Predictions of a model fitted to DFT for real and hypothetical materials (not first-principles results)

ML-r2SCAN run on crystalline V3Mo on amorphous Al2O3 with 2 O/nm² between them (remark: a learned potential made the glass) finished: unrelaxed W_sep = 2.7 J m⁻²